Machine-learning estimates:

Task: estimate the ML-r2SCAN meta-GGA result for Ca₃Sc₃Ta₁₂BiO₃₉ (Cc) (remark: without LO-TO splitting).
Answer: highest zone-center phonon 922 cm⁻¹